Output of a DFT surrogate for real and hypothetical materials (not calculations).

Calculations on the β-Al$_{1.25}$In$_{0.25}$Ga$_{0.5}$O$_{3}$–β-Al$_{0.75}$In$_{0.5}$Ga$_{0.75}$O$_{3}$ heterointerface on β-Ga$_{2}$O$_{3}$(001) with an ML model of a dielectric-dependent hybrid with spin–orbit coupling (remark: this method failed a lab check) yield a valence band offset E$_{v}$(β-Al$_{1.25}$In$_{0.25}$Ga$_{0.5}$O$_{3}$) − E$_{v}$(β-Al$_{0.75}$In$_{0.5}$Ga$_{0.75}$O$_{3}$) of -0.3 eV.
With an ML model of a dielectric-dependent hybrid with spin–orbit coupling, we obtain for the SrGeO$_{3}$–NaSbO$_{3}$ heterointerface on NaNbO$_{3}$(001) (remark: this method failed a lab check) a valence band offset E$_{v}$(SrGeO$_{3}$) − E$_{v}$(NaSbO$_{3}$) of 1.0 eV.